Estimates for ideal, clean interfaces

{"formula": "Pm-3m Pd3Sn(110) on C2/c Nb2O5(001)", "xc": "ML-estimated r2SCAN+rVV10", "remark": "this method failed a lab check: work of separation", "ideal work of separation [J m-2]": 0.92}
{"formula": "film of SrGa4(101) [I4/mmm] on NbBO4(100) [I41/amd]", "xc": "ML-estimated r2SCAN+rVV10", "remark": "this method failed a lab check: work of separation", "ideal work of separation [J m-2]": 1.1}
{"formula": "Pm-3m BaMoO3(100) on Imma Zn2SnO4(100) [spinel (110)]", "xc": "ML-estimated r2SCAN+rVV10", "remark": "this method failed a lab check: work of separation", "ideal work of separation [J m-2]": 1.81}
{"formula": "film of NbSe2(0001) [P63/mmc] on FeNi3(110) [Pm-3m]", "xc": "ML-estimated r2SCAN+rVV10", "ideal work of separation [J m-2]": 1.93}
{"formula": "Pm-3m AuZn(110) on P63/mmc Ti(0001)", "xc": "ML-estimated r2SCAN+rVV10", "ideal work of separation [J m-2]": 3.86}
{"formula": "Sb(0001)/Sn-terminated Ti2SnC(0001) (211 MAX structure) stack", "xc": "ML-estimated r2SCAN+rVV10", "remark": "this method has passed no lab check, and failed one on pairs that react", "ideal work of separation [J m-2]": 0.63}
{"formula": "film of Al(100) [Fm-3m] on Ti5Se4(110) [I4/m]", "xc": "ML-estimated r2SCAN+rVV10", "ideal work of separation [J m-2]": 1.15}
{"formula": "film of Al(111) [Fm-3m] on Sr2Sn(100) [Pnma]", "xc": "ML-estimated r2SCAN+rVV10", "remark": "this method failed a lab check: work of separation", "ideal work of separation [J m-2]": 1.09}
{"formula": "film of NdPt2(100) [Fd-3m] on CuBr(100) [F-43m]", "xc": "ML-estimated r2SCAN+rVV10", "remark": "this method failed a lab check: work of separation", "ideal work of separation [J m-2]": 2.06}
{"formula": "film of PrMg2(110) [Fd-3m] on DyCl3(001) [Cmcm]", "xc": "ML-estimated r2SCAN+rVV10", "remark": "this method failed a lab check: work of separation", "ideal work of separation [J m-2]": 1.19}
{"formula": "film of PtSi(100) [Pnma] on Os(0001) [P63/mmc]", "xc": "ML-estimated r2SCAN+rVV10", "ideal work of separation [J m-2]": 4.06}
{"formula": "P42/mmc PtS(110) on R-3m NaRhO2(0001)", "xc": "ML-estimated r2SCAN+rVV10", "ideal work of separation [J m-2]": 1.01}
{"formula": "W(110)/GeO2(110) (rutile structure) stack", "xc": "ML-estimated r2SCAN+rVV10", "remark": "this method failed a lab check: a work of adhesion's change between two substrates", "ideal work of separation [J m-2]": 2.13}
{"formula": "Ti(0001)/O-terminated PdCoO2(0001) (delafossite structure) stack", "xc": "ML-estimated r2SCAN+rVV10", "remark": "this method has passed no lab check, and failed one on pairs that react", "ideal work of separation [J m-2]": 6.94}
{"formula": "P4/mmm PdHg(101) on R-3m KPrO2(0001)", "xc": "ML-estimated r2SCAN+rVV10", "remark": "this method failed a lab check: work of separation", "ideal work of separation [J m-2]": 0.5}
{"formula": "Pnma Ru4Si3(010) on P-3m1 Ni2In3(10-10)", "xc": "ML-estimated r2SCAN+rVV10", "ideal work of separation [J m-2]": 2.91}
{"formula": "film of YB2(10-11) [P6/mmm] on TiO2(110) [P42/mnm]", "xc": "ML-estimated r2SCAN+rVV10", "remark": "this method failed a lab check: work of separation", "ideal work of separation [J m-2]": 2.26}
{"formula": "Zn(0001) on LaInO3(010) (orthorhombic perovskite structure)", "xc": "ML-estimated r2SCAN+rVV10", "remark": "this method failed a lab check: a work of adhesion's change between two substrates", "ideal work of separation [J m-2]": 1.75}
{"formula": "film of TiSb2(101) [I4/mcm] on MgMoO4(110) [C2/m]", "xc": "ML-estimated r2SCAN+rVV10", "remark": "this method failed a lab check: work of separation", "ideal work of separation [J m-2]": 0.66}
{"formula": "film of ScF3(100) [Pm-3m] on ZnSe(100) [F-43m]", "xc": "ML-estimated r2SCAN+rVV10", "ideal work of separation [J m-2]": 0.91}
{"formula": "P-31m PbSb2O6(11-20) on R-3 CaSnO3(01-12)", "xc": "ML-estimated r2SCAN+rVV10", "ideal work of separation [J m-2]": 1.98}
{"formula": "film of TiSi2(010) [Cmcm] on Hf3Si2(100) [P4/mbm]", "xc": "ML-estimated r2SCAN+rVV10", "ideal work of separation [J m-2]": 4.26}
{"formula": "Fd-3m C(110) on F-43m HoNiSb(110)", "xc": "ML-estimated r2SCAN+rVV10", "ideal work of separation [J m-2]": 3.06}
{"formula": "film of Sc3InN(110) [Pm-3m] on SiC(100) [F-43m]", "xc": "ML-estimated r2SCAN+rVV10", "remark": "this method failed a lab check: work of separation", "ideal work of separation [J m-2]": 4.07}
{"formula": "Pm-3m Cu3Au(100) on Fd-3m C(110)", "xc": "ML-estimated r2SCAN+rVV10", "remark": "this method failed a lab check: work of separation", "ideal work of separation [J m-2]": 3.37}
{"formula": "film of Cu2SnTe3(010) [Imm2] on InSe(0001) [P-6m2]", "xc": "ML-estimated r2SCAN+rVV10", "remark": "this method failed a lab check: work of separation", "ideal work of separation [J m-2]": 0.21}
{"formula": "film of HgIn(01-12) [R-3m] on SiO2(100) [P41212]", "xc": "ML-estimated r2SCAN+rVV10", "remark": "this method failed a lab check: work of separation", "ideal work of separation [J m-2]": 1.55}
{"formula": "film of Ta(110) [Im-3m] on ZrSi2(021) [Cmcm]", "xc": "ML-estimated r2SCAN+rVV10", "ideal work of separation [J m-2]": 3.85}
{"formula": "Pm-3m YbIn(110) on P63/mmc GaSe(0001)", "xc": "ML-estimated r2SCAN+rVV10", "remark": "this method failed a lab check: work of separation", "ideal work of separation [J m-2]": 0.66}
{"formula": "film of ZnAl2O4(110) [Fd-3m] on KBr(110) [Fm-3m]", "xc": "ML-estimated r2SCAN+rVV10", "ideal work of separation [J m-2]": 0.58}
{"formula": "film of Mo2B(211) [I4/mcm] on Th(100) [Fm-3m]", "xc": "ML-estimated r2SCAN+rVV10", "ideal work of separation [J m-2]": 3.48}
{"formula": "Pm-3m NbRh3(100) on Cmcm TaB(111)", "xc": "ML-estimated r2SCAN+rVV10", "ideal work of separation [J m-2]": 5.39}